Surrogate-model predictions

## cubic K$_2$SnCl$_6$(100) on cubic InP(110)
surrogate r2SCAN+rVV10 results
work of separation (WoS): 0.27 J m⁻²

## Fm-3m TbAs(100) on I-42d AgAlSe2(110)
surrogate r2SCAN+rVV10 results
remark: this method failed a lab check: work of separation
work of separation (WoS): 0.72 J m⁻²

## C2/c SnNb2O6(100) on R-3c Ga2O3(01-12)
surrogate r2SCAN+rVV10 results
work of separation (WoS): 0.84 J m⁻²

## cubic Ag(111) on rhombohedral ZnTiO$_3$(0001)
surrogate r2SCAN+rVV10 results
remark: this method failed a lab check: work of separation
work of separation (WoS): 1.1 J m⁻²

## hexagonal Pt$_2$B(0001) on cubic CaSe(100)
surrogate r2SCAN+rVV10 results
remark: this method failed a lab check: work of separation
work of separation (WoS): 1.28 J m⁻²

## tetragonal SnO$_2$(101) on trigonal AlPO$_4$(0001)
surrogate r2SCAN+rVV10 results
work of separation (WoS): 2.27 J m⁻²

## orthorhombic CoB(001) on cubic LaNi$_2$(111)
surrogate r2SCAN+rVV10 results
work of separation (WoS): 3.53 J m⁻²

## monoclinic MoTe$_2$(001) on cubic Sc$_3$InN(110)
surrogate r2SCAN+rVV10 results
work of separation (WoS): 1.59 J m⁻²

## triclinic Mg$_2$V$_2$O$_7$(010) on tetragonal Ba$_4$Sb$_2$O(101)
surrogate r2SCAN+rVV10 results
work of separation (WoS): 0.9 J m⁻²

## I4/m Nb5Se4(110) on P-31m CdAs2O6(10-10)
surrogate r2SCAN+rVV10 results
remark: this method failed a lab check: work of separation
work of separation (WoS): 1.88 J m⁻²

## tetragonal BiOCl(001) on orthorhombic Sr$_2$Sn(001)
surrogate r2SCAN+rVV10 results
work of separation (WoS): 0.7 J m⁻²

## tetragonal TiAl$_3$(112) on hexagonal CuAlO$_2$(11$\bar{2}$0)
surrogate r2SCAN+rVV10 results
remark: this method failed a lab check: work of separation
work of separation (WoS): 1.41 J m⁻²

## tetragonal V$_3$B$_2$(201) on cubic Ca$_3$PN(110)
surrogate r2SCAN+rVV10 results
remark: this method failed a lab check: work of separation
work of separation (WoS): 1.35 J m⁻²

## TaN(10$\bar{1}$0) [P$\bar{6}$2m] on trigonal Sc$_2$C(0001)
surrogate r2SCAN+rVV10 results
work of separation (WoS): 4 J m⁻²

## hexagonal Tc(0001) on tetragonal BaS$_3$(001)
surrogate r2SCAN+rVV10 results
remark: this method failed a lab check: work of separation
work of separation (WoS): 2.88 J m⁻²

## hexagonal Pd$_2$Si(0001) on cubic VIr$_3$(111)
surrogate r2SCAN+rVV10 results
work of separation (WoS): 3.98 J m⁻²

## orthorhombic PdGe(101) on tetragonal TaAs(001)
surrogate r2SCAN+rVV10 results
work of separation (WoS): 3.68 J m⁻²

## I-42m V3S(101) on P63/mmc Ti2GaC(0001)
surrogate r2SCAN+rVV10 results
work of separation (WoS): 3.88 J m⁻²

## orthorhombic Cr$_3$C$_2$(001) on hexagonal CuScO$_2$(11$\bar{2}$0)
surrogate r2SCAN+rVV10 results
remark: this method failed a lab check: work of separation
work of separation (WoS): 1.96 J m⁻²

## cubic CoGa(111) on trigonal Ag$_2$F(01$\bar{1}$1)
surrogate r2SCAN+rVV10 results
work of separation (WoS): 2.1 J m⁻²

## hexagonal Zn(0001) on orthorhombic CaAg(001)
surrogate r2SCAN+rVV10 results
work of separation (WoS): 1.62 J m⁻²

## P6/mmm YB2(10-11) on R-3m BaGeF6(10-10)
surrogate r2SCAN+rVV10 results
remark: this method failed a lab check: work of separation
work of separation (WoS): 0.89 J m⁻²

## cubic TiN(100) on hexagonal Co(10$\bar{1}$0)
surrogate r2SCAN+rVV10 results
work of separation (WoS): 2.62 J m⁻²

## trigonal Ti$_2$O(01$\bar{1}$1) on cubic Pd(111)
surrogate r2SCAN+rVV10 results
work of separation (WoS): 4.52 J m⁻²